* triclinic Ca10Zr7MoP14N4 in P-1: ML-r2SCAN meta-GGA elastic constant C44 50.4 GPa
* Ag6Zn3Hf3Se4S8 in Cm: ML-r2SCAN meta-GGA elastic constant C44 21.1 GPa